ML-r2SCAN gives an Ir₂Si/ZnTe(001) stack a γ_int of 1.24 J m-2.